A fitted model's guesses for possibly hypothetical materials (not calculations).

We ran ML-r²SCAN on Sr$_2$PbO$_4$ in I4/mmm, #139 and found that its conduction-band effective mass is 0.41 m₀.

We ran ML-r²SCAN on Ca$_3$C$_3$Te in P3, #143 and found that its conduction-band effective mass is 1.10 m₀.

We ran ML-r2SCAN+rVV10 on CaCr$_2$CdSnSe$_7$ in P$\bar{1}$, #2 and found that its conduction-band effective mass is 0.62 m₀.

We ran ML-r2SCAN+rVV10 on Tl2S3 in Pnma and found that its conduction-band effective mass is 0.41 m₀.

We ran ML-r2SCAN+rVV10 on Ac(CoH$_3$)$_2$Cl$_3$ in C2/m, #12 and found that its conduction-band effective mass is 5.3 m₀.

We ran ML-r2SCAN+rVV10 on Ba$_3$GaSb$_3$ in Pnma, #62 and found that its conduction-band effective mass is 0.43 m₀.

When RaGa$_6$N$_8$ in P3, #143 is calculated with ML-r²SCAN, the conduction-band effective mass is 0.43 m₀.

When Sr$_2$Ca$_5$Sb$_3$P in P2, #3 is calculated with ML-r2SCAN+rVV10, the conduction-band effective mass is 0.65 m₀.

We ran ML-r²SCAN on PbTiO$_3$ in Amm2, #38 and found that its conduction-band effective mass is 1.04 m₀.

We ran ML-r2SCAN, without spin-orbit coupling, over all directions on In$_3$Al$_5$O$_{12}$ in Ia$\bar{3}$d, #230 and found that its conduction-band effective mass is 0.33 m₀.

When Sr$_2$CdGaAgTe$_5$ in I$\bar{4}$2m, #121 is calculated with ML-HSE06 with spin-orbit coupling where it matters, over all directions, the conduction-band effective mass is 0.245 m₀.

When TeS$_2$ in C2/m, #12 is calculated with ML-r2SCAN+rVV10, the conduction-band effective mass is 0.44 m₀.

When Fr$_2$KVS$_4$ in P2$_1$/m, #11 is calculated with ML-r2SCAN+rVV10, the conduction-band effective mass is 2.62 m₀.

We ran ML-r2SCAN+rVV10 on YPSe3S in P-1 and found that its conduction-band effective mass is 0.79 m₀.

When K2Au2PaTe4 in C2/m is calculated with ML-r²SCAN, the conduction-band effective mass is 5.6 m₀.

When HgGe4PbF12 in C2 is calculated with ML-r2SCAN+rVV10, the conduction-band effective mass is 1.63 m₀.

We ran ML-r²SCAN on LiCuMgSe$_2$ in P3m1, #156 and found that its conduction-band effective mass is 0.167 m₀.

When KCrP2SeS6 in C2 is calculated with ML-r2SCAN+rVV10, the conduction-band effective mass is 5.3 m₀.

We ran ML-r2SCAN+rVV10 on PaZn4Ni4P7S24 in P312 and found that its conduction-band effective mass is 15.7 m₀.

We ran ML-r2SCAN+rVV10 on PbUO4 in P21 and found that its conduction-band effective mass is 24.3 m₀.

We ran ML-r2SCAN+rVV10 on Ta2Nb5V7Mo3O44 in P2 and found that its conduction-band effective mass is 1.46 m₀.

When TaVO4 in C2/m is calculated with ML-r2SCAN+U, the conduction-band effective mass is 7.4 m₀.

When MgBe$_2$Se$_3$ in Imm2, #44 is calculated with ML-r2SCAN+rVV10, the conduction-band effective mass is 0.39 m₀.

When Tb$_3$Lu$_2$Rh$_2$AuO$_{12}$ in Pnma, #62 is calculated with ML-r²SCAN, the conduction-band effective mass is 2.66 m₀.

We ran ML-r²SCAN on ZnSeO$_4$ in F$\bar{4}$3m, #216 and found that its conduction-band effective mass is 0.54 m₀.

We ran ML-r2SCAN+rVV10 on CsNaGa$_2$Cl$_8$ in R$\bar{3}$, #148 and found that its conduction-band effective mass is 0.57 m₀.

When CaHf(AsO$_4$)$_2$ in Pna2$_1$, #33 is calculated with ML-r2SCAN+U, the conduction-band effective mass is 0.56 m₀.

When Ca$_6$Y$_8$Zr$_6$Si$_3$O$_{36}$ in P2$_1$/m, #11 is calculated with ML-r²SCAN, the conduction-band effective mass is 1.62 m₀.

When BeO$_2$F$_2$ in C2/c, #15 is calculated with ML-r2SCAN+rVV10, the conduction-band effective mass is 11.4 m₀.

We ran ML-r²SCAN on CsBe2GaF8 in R-3m and found that its conduction-band effective mass is 0.65 m₀.

When Ti$_4$Ge$_2$Mo$_3$O$_{21}$ in P2$_1$/m, #11 is calculated with ML-r2SCAN+rVV10, the conduction-band effective mass is 1.52 m₀.

We ran ML-r2SCAN+rVV10 on C$_6$H$_8$V$_2$OSe in P2$_1$/c, #14 and found that its conduction-band effective mass is 11.6 m₀.